Estimates for ideal, clean interfaces

rhombohedral ZnPtF6(01-12)/rhombohedral NaNO3(10-11) | surrogate r²SCAN+rVV10 | W_sep 0.51 J m-2
orthorhombic Ag2SeO4(001)/orthorhombic RuP2(001) | surrogate r²SCAN+rVV10 | W_sep 1.88 J m-2
cubic La2Sn2O7(100)/rhombohedral NaLuS2(10-14) | surrogate r²SCAN+rVV10 | W_sep 1.2 J m-2
rhombohedral Ni3Se2(10-11)/orthorhombic AuSn4(110) | surrogate r²SCAN+rVV10 | W_sep 0.87 J m-2
cubic TiW(100) [bcc (100)]/cubic DyH2(111) | surrogate r²SCAN+rVV10 | W_sep 2.29 J m-2
Fm-3m Pt(100) on R-3c Ni3C(10-14) | surrogate r²SCAN+rVV10 | W_sep 4.39 J m-2
Pnma Co2Si(001) on Fd-3m Lu2Ti2O7(110) | surrogate r²SCAN+rVV10 (remark: this method failed a lab check: work of separation) | W_sep 1.63 J m-2
orthorhombic LaRh(001)/cubic Ta(100) | surrogate r²SCAN+rVV10 | W_sep 3.45 J m-2
tetragonal Ta2Si(112)/rhombohedral Al4C3(0001) | surrogate r²SCAN+rVV10 (remark: this method failed a lab check: work of separation) | W_sep 2.27 J m-2
cubic Pt(111)/orthorhombic YGe(010) | surrogate r²SCAN+rVV10 | W_sep 3.78 J m-2
cubic LaZn(100)/triclinic CaGe2O5(100) | surrogate r²SCAN+rVV10 (remark: this method failed a lab check: work of separation) | W_sep 2.84 J m-2
cubic Ta(110)/orthorhombic Cu3Sn(001) | surrogate r²SCAN+rVV10 | W_sep 3.28 J m-2
ZnGa2O4(001) covered by Ni(001) | surrogate r²SCAN+rVV10 (remark: this method failed a lab check: a work of adhesion's change between two substrates) | W_sep 1.73 J m-2
cubic PrMg2(100)/cubic Sc3InN(100) | surrogate r²SCAN+rVV10 | W_sep 2.2 J m-2
SiC(110) (F-43m)/monoclinic As2Se3(010) | surrogate r²SCAN+rVV10 | W_sep 1.37 J m-2
SnO2(101) covered by Ba(110) | surrogate r²SCAN+rVV10 (remark: this method failed a lab check: a work of adhesion's change between two substrates) | W_sep 3.55 J m-2